Machine-learning estimates, not calculations

Bi(0001)/ZrSi2(001) interface
functional: ML-predicted r2SCAN+rVV10
remark: this method has passed no lab check, and failed one on pairs that react
work of separation: 0.79 J/m²

La(001)/WSi-terminated W5Si3(110) interface
functional: ML-predicted r2SCAN+rVV10
remark: this method has passed no lab check, and failed one on pairs that react
work of separation: 3.02 J/m²

monoclinic TaAs2(10-1)/orthorhombic PtGe2(110) junction
functional: ML-predicted r2SCAN+rVV10
work of separation: 1.15 J/m²

orthorhombic IrGe(001)/tetragonal TiSb2(101) junction
functional: ML-predicted r2SCAN+rVV10
work of separation: 1.98 J/m²

cubic NdSe(100)/orthorhombic YF3(010) junction
functional: ML-predicted r2SCAN+rVV10
remark: this method failed a lab check: work of separation
work of separation: 0.66 J/m²

cubic HoS(100)/cubic Ir2P(110) junction
functional: ML-predicted r2SCAN+rVV10
work of separation: 2.44 J/m²

Ti(0001)/4H-structured SiC(10−10) interface
functional: ML-predicted r2SCAN+rVV10
remark: this method failed its lab check
work of separation: 4.33 J/m²

Im-3m Nb(111) on Pm-3m ZrRu(100)
functional: ML-predicted r2SCAN+rVV10
work of separation: 5.15 J/m²

cubic LaSe(100)/cubic Mg2Ge(110) junction
functional: ML-predicted r2SCAN+rVV10
remark: this method failed a lab check: work of separation
work of separation: 1.22 J/m²

P6422 TaSi2(10-11) on Cmcm ZrSi(010)
functional: ML-predicted r2SCAN+rVV10
work of separation: 2.88 J/m²

Be(0001)/Ti2N(111) interface
functional: ML-predicted r2SCAN+rVV10
remark: this method has passed no lab check, and failed one on pairs that react
work of separation: 2.92 J/m²

hexagonal VB2(10-12)/orthorhombic MoGe2(001) junction
functional: ML-predicted r2SCAN+rVV10
work of separation: 3.64 J/m²